Values estimated by a neural network for possibly hypothetical materials

Within ML-r²SCAN, ZrMn<sub>3</sub>Rh<sub>4</sub> [Fmm2] is found to have a G of 73 GPa. Within ML-r2SCAN+U, CuMg<sub>15</sub>Ni<sub>16</sub>O<sub>32</sub> [I4/mmm] is found to have a G of 117 GPa. Within ML-r2SCAN+rVV10, NaP4Tc(CO)20(C2HNF2)3(CN)F2 [#1] is found to have a G of 6.5 GPa. Al<sub>7</sub>V<sub>6</sub>BN<sub>6</sub> [P2<sub>1</sub>/c] was studied in ML-r²SCAN, where its G equals 137 GPa.